Estimates, from a fitted model

Each compound, then its ML-estimated formation enthalpy [eV/atom]
FeRhO$_3$, -1.34
Se$_{0.35}$Te$_{0.65}$, -0.03
SrAl$_2$S$_4$, -1.74
Si$_3$B$_5$, -0.11
CaH4SeO6, -1.48
Cd$_3$N$_2$, 0.25
Ga$_{0.6}$Mn$_{5.4}$N$_{5.4}$, -0.43
K$_2$PbBr$_4$, -1.53